the Cd0.25Mg0.75S0.625Se0.375–GaAsSb (Sb fraction 0.4375) heterointerface on GaSb(110) was studied in ML-HSE06 + spin-orbit coupling (remark: this method failed a lab check), where its valence band step from GaAs0.5625Sb0.4375 to Cd0.25Mg0.75S0.625Se0.375 equals -2.03 eV.
the InAs–AlP heterointerface on GaAs(001) was studied in ML-HSE06 + spin-orbit coupling (remark: this method failed a lab check), where its valence band step from AlP to InAs equals 1.21 eV.
Al0.5Ga0.5As/In0.5625Al0.4375P on GaAs0.25P0.75(110) was studied in ML-HSE06 + spin-orbit coupling (remark: this method failed a lab check), where its valence band step from In0.5625Al0.4375P to Al0.5Ga0.5As equals 0.43 eV.
Within ML-HSE06 + spin-orbit coupling, the InAlAs (In fraction 0.875)–In0.25Al0.75As0.1875Sb0.8125 heterointerface on InP(001) (remark: this method failed a lab check) is found to have a valence band step from In0.25Al0.75As0.1875Sb0.8125 to In0.875Al0.125As of -0.48 eV.
Within ML-HSE06 + spin-orbit coupling, In0.625Ga0.375P0.4375Sb0.5625/GaSb on InP(110) (remark: this method failed a lab check) is found to have a valence band step from GaSb to In0.625Ga0.375P0.4375Sb0.5625 of -0.36 eV.
Within ML-HSE06 + spin-orbit coupling, the Al0.3125Ga0.6875As0.625P0.375–AlGaAs (Al fraction 0.1875) heterointerface on GaAs(001) (remark: this method failed a lab check) is found to have a valence band step from Al0.1875Ga0.8125As to Al0.3125Ga0.6875As0.625P0.375 of -0.19 eV.
the GaAs–Al0.375Ga0.625As0.5625P0.4375 heterointerface on AlAs0.4375P0.5625(001) was studied in ML-HSE06 + spin-orbit coupling (remark: this method failed a lab check), where its valence band step from Al0.375Ga0.625As0.5625P0.4375 to GaAs equals 0.51 eV.
Si0.09375Ge0.90625/AlAs0.3125P0.6875 on GaAs(001) was studied in ML-HSE06 + spin-orbit coupling (remark: this method failed a lab check), where its valence band step from AlAs0.3125P0.6875 to Si0.09375Ge0.90625 equals 1.38 eV.
the In0.75Al0.1875Ga0.0625As0.75Sb0.25–In0.1875Al0.8125As0.5Sb0.5 heterointerface on InP(001) was studied in ML-HSE06 + spin-orbit coupling (remark: this method failed a lab check), where its valence band step from In0.1875Al0.8125As0.5Sb0.5 to In0.75Al0.1875Ga0.0625As0.75Sb0.25 equals 0.21 eV.
the In0.0625Al0.5625Ga0.375Sb–Cd0.25Mg0.75S0.75Se0.25 heterointerface on GaAs(001) was studied in ML-HSE06 + spin-orbit coupling (remark: this method failed a lab check), where its valence band step from Cd0.25Mg0.75S0.75Se0.25 to In0.0625Al0.5625Ga0.375Sb equals 2.54 eV.
Within ML-HSE06 + spin-orbit coupling, the In0.25Al0.375Ga0.375As–InGaAs (In fraction 0.9375) heterointerface on AlSb(001) (remark: this method failed a lab check) is found to have a valence band step from In0.9375Ga0.0625As to In0.25Al0.375Ga0.375As of 0.06 eV.
Within ML-HSE06 + spin-orbit coupling, Si0.5Ge0.5/Si0.6875Ge0.28125Sn0.03125 on Ge(001) (remark: this method failed a lab check) is found to have a valence band step from Si0.6875Ge0.28125Sn0.03125 to Si0.5Ge0.5 of 0.08 eV.
Within ML-HSE06 + spin-orbit coupling, the AlAsP (P fraction 0.625)–GaAs heterointerface on GaAs0.125P0.875(001) (remark: this method failed a lab check) is found to have a valence band step from GaAs to AlAs0.375P0.625 of -1.00 eV.
Within ML-HSE06 + spin-orbit coupling, the CdSeTe (Te fraction 0.875)–Hg0.375Cd0.625Se0.5625Te0.4375 heterointerface on CdTe(001) (remark: this method failed a lab check) is found to have a valence band step from Hg0.375Cd0.625Se0.5625Te0.4375 to CdSe0.125Te0.875 of -0.05 eV.
the In0.1875Al0.625Ga0.1875N–GaN heterointerface on ZnO(0001) was studied in ML-HSE06 + spin-orbit coupling (remark: this method failed a lab check), where its valence band step from GaN to In0.1875Al0.625Ga0.1875N equals -0.27 eV.
the Al0.6875Ga0.3125As0.5625P0.4375–Al0.0625Ga0.9375As0.4375P0.5625 heterointerface on AlAs0.1875P0.8125(110) was studied in ML-HSE06 + spin-orbit coupling (remark: this method failed a lab check), where its valence band step from Al0.0625Ga0.9375As0.4375P0.5625 to Al0.6875Ga0.3125As0.5625P0.4375 equals -0.26 eV.
the Ge–SiGe (Ge fraction 0.5) heterointerface on Si0.375Ge0.625(001) was studied in ML-HSE06 + spin-orbit coupling (remark: this method failed a lab check), where its valence band step from Si0.5Ge0.5 to Ge equals 0.48 eV.
Within ML-HSE06 + spin-orbit coupling, the InAlP (In fraction 0.9375)–AlAsSb (Sb fraction 0.5625) heterointerface on GaAs0.1875Sb0.8125(001) (remark: this method failed a lab check) is found to have a valence band step from AlAs0.4375Sb0.5625 to In0.9375Al0.0625P of -0.35 eV.
AlP0.125Sb0.875/In0.9375Al0.0625As on GaSb(001) was studied in ML-HSE06 + spin-orbit coupling (remark: this method failed a lab check), where its valence band step from In0.9375Al0.0625As to AlP0.125Sb0.875 equals 0.14 eV.
Within ML-HSE06 + spin-orbit coupling, In0.125Ga0.875As/In0.4375Al0.5625As0.375P0.625 on In0.5Ga0.5P(001) (remark: this method failed a lab check) is found to have a valence band step from In0.4375Al0.5625As0.375P0.625 to In0.125Ga0.875As of 0.59 eV.
the In0.25Al0.125Ga0.625N–InAlN (In fraction 0.125) heterointerface on AlN(0001) was studied in ML-HSE06 + spin-orbit coupling (remark: this method failed a lab check), where its valence band step from In0.125Al0.875N to In0.25Al0.125Ga0.625N equals 0.72 eV.
the AlGaSb (Al fraction 0.75)–InGaAs (In fraction 0.75) heterointerface on InP0.6875Sb0.3125(001) was studied in ML-HSE06 + spin-orbit coupling (remark: this method failed a lab check), where its valence band step from In0.75Ga0.25As to Al0.75Ga0.25Sb equals 0.25 eV.
Within ML-HSE06 + spin-orbit coupling, the InAlP (In fraction 0.1875)–InGaP (In fraction 0.3125) heterointerface on AlP0.8125Sb0.1875(001) (remark: this method failed a lab check) is found to have a valence band step from In0.3125Ga0.6875P to In0.1875Al0.8125P of -0.43 eV.
Within ML-HSE06 + spin-orbit coupling, In0.3125Ga0.6875P/Si0.40625Ge0.59375 on Si0.21875Ge0.78125(110) (remark: this method failed a lab check) is found to have a valence band step from Si0.40625Ge0.59375 to In0.3125Ga0.6875P of -0.68 eV.